* Ga2AlS4(0001) (P-3m1), from the bulk band edges: ML-HSE06 hybrid DFT IP 6.17 eV
* Ni16CrSi7O32 (Cm), (010) surface, from the bulk band edges: ML-r²SCAN+U IP 5.95 eV
* AgHg2YS4(1 0 0) (I-42m), from the bulk band edges: ML-HSE06 hybrid DFT IP 6.44 eV
* Na5FeCl8(2 0 1) (Cmmm), from the bulk band edges: ML-r²SCAN+rVV10 IP 6.92 eV
* K2BiNbO6(3 1 1) (Fm-3m), from the bulk band edges: ML-HSE06 hybrid DFT IP 6.65 eV
* LiHfPtGa(1 1 0) (F-43m), from the bulk band edges: ML-r2SCAN meta-GGA IP 3.83 eV
* PuO2Cl2 (Pnma), (120) surface, from the bulk band edges: ML-r2SCAN meta-GGA IP 7.90 eV
* AgSbO2(11-20) (R-3m), from the bulk band edges: ML-HSE06 hybrid DFT IP 4.87 eV
* RbHf3CrGe4Se15(0 0 1) (P-1), from the bulk band edges: ML-r²SCAN+rVV10 IP 4.40 eV
* CaAu2S2(1 0 1) (I41/amd), from the bulk band edges: ML-HSE06 hybrid DFT IP 5.35 eV
* BaNi2Se4(0 1 0) (P21/m), from the bulk band edges: ML-HSE06 hybrid DFT IP 5.57 eV
* Ag4SiSe4(1 3 2) (I-4), from the bulk band edges: ML-r²SCAN+rVV10 IP 5.66 eV
* Ba8P5Br(1 0 1) (I-4), from the bulk band edges: ML-HSE06 hybrid DFT IP 2.99 eV
* Hf3PtO8 (P-1), (010) surface, from the bulk band edges: ML-HSE06 hybrid DFT IP 7.55 eV
* ZrWTeO8 (P2), (101) surface, from the bulk band edges: ML-r2SCAN meta-GGA IP 8.39 eV
* Hg2VO4(0 2 1) (Pbam), from the bulk band edges: ML-HSE06 hybrid DFT IP 6.88 eV
* NaAlO2 (R-3m), (0001) surface, from the bulk band edges: ML-HSE06 hybrid DFT IP 3.18 eV
* Rb2Cu2O6·2H2O(0 0 1) (Pnma), from the bulk band edges: ML-HSE06 hybrid DFT IP 6.34 eV
* beta-bismuth orthotantalate(0 1 -1), from the bulk band edges: ML-r2SCAN meta-GGA IP 6.82 eV
* In2WN4(10-11) (P31), from the bulk band edges: ML-r2SCAN meta-GGA IP 5.81 eV
* Rb2UZrO6(1 1 0) (Fm-3m), from the bulk band edges: ML-HSE06 hybrid DFT IP 7.34 eV
* NbAsO4(0 1 0) (P21/c), from the bulk band edges: ML-r2SCAN meta-GGA IP 7.29 eV
* SrLi2Cr2SiSnSe8(10-10) (P3), from the bulk band edges: ML-r²SCAN+rVV10 IP 5.01 eV
* InGaO3(10-10) (P63/mmc), from the bulk band edges: ML-r2SCAN meta-GGA IP 6.54 eV
* C5H3NI2 (P-1), (201) surface, from the bulk band edges: ML-HSE06 hybrid DFT IP 6.04 eV
* KFeO2 (R-3m), (01-12) surface, from the bulk band edges: ML-r²SCAN+U IP 3.82 eV
* K2CuBr3(0 0 1) (Pnma), from the bulk band edges: ML-r²SCAN+rVV10 IP 4.24 eV
* GaNbO3(1 1 -2) (P21/c), from the bulk band edges: ML-r2SCAN meta-GGA IP 5.22 eV
* Ca2PdWO6(1 0 1) (P21/c), from the bulk band edges: ML-HSE06 hybrid DFT IP 5.36 eV
* TcTa2O6(1 1 0) (P42/mnm), from the bulk band edges: ML-r2SCAN meta-GGA IP 5.53 eV
* MgZrTa2O8(1 0 0) (C2/c), from the bulk band edges: ML-r2SCAN meta-GGA IP 6.33 eV
* Rb2NaPuO4(0 0 1) (P2/m), from the bulk band edges: ML-HSE06 hybrid DFT IP 2.42 eV